Estimates, from a fitted model

Columns: ML-estimated electrical resistivity [μΩ cm]; ML-estimated thermal conductivity [W/(m K)]; ML-estimated Debye temperature [kelvins]; ML-estimated polycrystalline shear modulus [gigapascals]
ReSi0.2MoP0.8 | 130 9.1 361 112
Ag3InDy3CsGe4 | 100 5.7 233 34.1
Sb3Pd | 76 12.1 210 31.1
Cr2CeGe2 | 150 4.13 287 41.7
SmPt3Si0.01Ga0.99 | 52 15.6 249 63
Ti3Si7 | 17 49.5 704 118
HoNiPb | 62 13.7 231 43.4
OsMn | 23 42.8 413 156
rhombohedral Al5S2 (R-3m, No. 166) | 42 21.7 462 37.4
AlB2Pt2 | 47 22.1 327 78
YIn2.8Ga0.2 | 17 44.0 204 25.0
InHf2N | 40 23.0 338 88
Bi2ZnCa | 44 17.7 170 21.2
Ta0.77Mo0.23 | 19 44.0 277 74
Ni2BaSb4 | 70 11.9 233 31.1
Nb2In0.6Sn0.4N | 90 12.4 350 83